A fitted model's guesses for materials that may not exist (not simulated directly):

| compound | symmetry | case | theory | result |
|---|---|---|---|---|
| CrNi9Ge2 | P4/mmm | - | ML-r²SCAN | predicted electronic band gap 0.00 eV |
| La3AlO6 | Ia-3 | O migration by the vacancy mechanism, charge: -2, path: the easiest | ML-r2SCAN on a learned potential's paths | migration energy barrier 0.65 eV |